Rough figures, taken from calculations and perturbed at random

baddeleyite-type hafnium oxide, F_i-C_O pair | approximate DFT-HSE06 (remark: the host may rearrange around C_O–F_i(-1); C_O–F_i can rearrange into a lower defect) | (0/-) CTL above the VBM 3.73 eV
cubic indium oxide, Zn_In-N_O pair | approximate DFT-HSE06 | E_bind (EF at the CBM, isolated defects minus complex) -0.67 eV
sapphire (alumina), Cl_O-C_Al pair | approximate DFT-HSE06 (remark: a lower state of C_Al–Cl_O(+3) may be missing; C_Al–Cl_O can rearrange into a lower defect) | E_bind (C_Al^{2+} + Cl_O^{+} -> (C_Al-Cl_O)^{3+}, isolated defects minus complex) 0.65 eV
InGaZnO4 (P2/m), Hf on In's site next to Zn on Ga's site, an ordered alloy | approximate DFT-HSE06 | E_bind (Hf_In^{+} + Zn_Ga^{0} -> (Hf_In-Zn_Ga)^{+}, isolated defects minus complex) 0.38 eV
zincite (zinc oxide), In_Zn-Cu_Zn pair | approximate DFT-HSE06 | E_bind (EF at midgap, isolated defects minus complex) -0.12 eV
4H-silicon carbide, N_C-F_C pair | approximate DFT-HSE06 | E_bind (F_C^{-} + N_C^{+} + e⁻ -> (F_C-N_C)^{-}, isolated defects minus complex) 1.03 eV
baddeleyite (zirconia), Sr_Zr-Ge_Zr pair | approximate DFT-HSE06 | E_bind (EF at the CBM, isolated defects minus complex) -0.32 eV
tantalum carbide (Fm-3m, cubic), migration of the Zr_Ta–V_Ta pair, rock-salt | approximate DFT-r2SCAN | 3D migration barrier 5.57 eV
MgO (Fm-3m), Al on Mg's site next to Ti on Mg's site | approximate DFT-HSE06 | (2+/+) CTL above the VBM 4.67 eV
alpha-quartz silica (P3221, trigonal), O_i-S_O pair | approximate DFT-HSE06 (remark: S_O–O_i(+2) has rearranged away from the named sites; the host may rearrange around S_O–O_i(+2)) | E_bind (S_O^{+} + O_i^{+} -> (S_O-O_i)^{2+}, isolated defects minus complex) 3.5 eV
wurtzite gallium nitride, H_i-Sc_Ga pair | approximate DFT-HSE06 | (+/-) CTL above the VBM 2.83 eV
tetragonal strontium titanate (I4/mcm, tetragonal), Sc_Ti-Al_Ti pair | approximate DFT-HSE06 (remark: sensitive to the host's soft mode; the perfect host can distort, which the reference lacks; the host may rearrange around Al_Ti–Sc_Ti(0)) | E_bind (Fermi level at the host's own trapped hole's level, isolated defects minus complex) 0.56 eV
HZO (Pc, monoclinic), Mg_Hf-La_Hf pair, atomically ordered alloy | approximate DFT-HSE06 (remark: the host may rearrange around La_Hf–Mg_Hf(+2); the host may rearrange around La_Hf(+1); the host may rearrange around Mg_Hf(+1); a lower state of Mg_Hf(+1) may be missing) | E_bind (La_Hf^{+} + Mg_Hf^{+} -> (La_Hf-Mg_Hf)^{2+}, isolated defects minus complex) 1.17 eV
hafnium silicate (I41/amd, tetragonal), Si_Hf-La_Hf pair | approximate DFT-HSE06 | E_bind (EF at the CBM, isolated defects minus complex) -0.7 eV
α-calcium fluoride, H_i-F_i pair | approximate DFT-HSE06 (remark: the host may rearrange around F_i(+1)) | E_bind (Fermi level at the host's own trapped hole's level, isolated defects minus complex) -0.09 eV
rutile tin dioxide, In_Sn-Ga_Sn pair | approximate DFT-HSE06 (remark: the host may rearrange around Ga_Sn–In_Sn(0)) | E_bind (Ga_Sn^{0} + In_Sn^{0} -> (Ga_Sn-In_Sn)^{0}, isolated defects minus complex) 1.21 eV
beryllium oxide (P63mc, hexagonal), diffusion of interstitial Ru, wurtzite, q = +1, unpaired electrons: 1 | approximate DFT-r2SCAN | ΔEm for migration in the (0 0 1) plane 1.28 eV
β-gallium oxide, H_i-F_O pair | approximate DFT-HSE06 | E_bind (EF at the CBM, isolated defects minus complex) 0.61 eV
c-silicon, Co_i-Zn_Si pair | approximate DFT-HSE06 | E_bind (Zn_Si^{0} + Co_i^{+} -> (Zn_Si-Co_i)^{+}, isolated defects minus complex) 0.89 eV
hexagonal germanium dioxide, V_O-V_O pair | approximate DFT-HSE06 | (0/-) CTL above the VBM 5.66 eV
alpha-tin monoxide, H_i defect | approximate DFT-HSE06 (remark: at or just beyond a band edge in HSE06) | (+/-) CTL above the VBM 0.94 eV
cubic yttrium oxide, V_Y defect | approximate DFT-HSE06 (remark: the host may rearrange around v_Y(+2); the host may rearrange around v_Y(+1); a lower state of v_Y(+2) may be missing) | (2+/+) CTL above the VBM 0.95 eV
beta-Si3N4 (P63/m), Ge on Si's site next to Mg on Si's site | approximate DFT-HSE06 | E_bind (neutral pair from neutral constituents, isolated defects minus complex) 0.65 eV
2H-MoS2 (P63/mmc), C on S's site next to Cl on S's site | approximate DFT-HSE06 | E_bind (EF at the VBM, isolated defects minus complex) -0.07 eV